Estimated by a model fitted to DFT

| Compound | Space group | System | Theory | Remark | (0/1−) defect level above the top of the valence band [eV] |
|---|---|---|---|---|---|
| wurtzite GaN | P63mc | Ag on Ga's site next to Li on Ga's site | ML-hybrid DFT (HSE06) | shallow levels aren't counted | 1.01 |